# A fitted model's guesses

| Compound | Symmetry | Case | Method | Remark | Result |
|---|---|---|---|---|---|
| Im-3m Nb (110) on top of R-3m NaYS₂ (0001) | - | - | ML-r2SCAN+rVV10 | this method failed a lab check | interface separation energy 0.49 J m-2 |
| MgAg₂Ga₃ | Cmmm, orthorhombic | (130)-oriented surface | ML-r²SCAN | - | work function Φ 4.10 eV |